Predictions of a model fitted to DFT (not simulated directly):

ML-r2SCAN predicts that VAlAs [P4/nmm] has a wavelength (dip in reflectance) of 596 nm. ML-r2SCAN gives hexagonal ScIr₅Os₂PdC [P6/mmm, no. 191] a wavelength (dip in reflectance) of 538 nm. ML-r2SCAN gives Li3La4AgRu2 [R-3m] a wavelength (dip in reflectance) of 525 nm. ML-r2SCAN gives Ba2PdGa3 [Fmmm] a wavelength (dip in reflectance) of 443 nm. ML-r2SCAN predicts that monoclinic Zr₃Nb₆V₆Ni₃C₁₇ [Pm, no. 6] has a wavelength (dip in reflectance) of 487 nm. ML-r2SCAN gives tetragonal Ca₂In₃SnGe₄ [P4̄m2, no. 115] a wavelength (dip in reflectance) of 592 nm. ML-r2SCAN predicts that monoclinic Hf₂Ni₃Cu₄ [C2/m, no. 12] has a wavelength (dip in reflectance) of 505 nm. ML-r2SCAN predicts that LiPdH3 [R-3c] has a wavelength (dip in reflectance) of 515 nm.